Approximate values from a learned model for materials that may not exist (not calculations):

ML-r2SCAN+rVV10 with HSE06 band edges run on cubic Sr3Al2O6 (Pa-3, No. 205), Sr vacancy (V_Sr) (remark: further charges may be stable) finished: charge-state transition level (0/+1) referenced to the VBM = 0.5 eV